crystal, space group, case, method, result
Na8Si3Ge9O28, "P2_1, monoclinic", "O diffusing interstitially, path: the easiest", ML-r2SCAN on a learned potential's paths, barrier height for migration 1.04 eV
Na3UV2S6, C2/m, -, ML-DFT (r2SCAN), electronic part of the relative permittivity at the r²SCAN level 7.89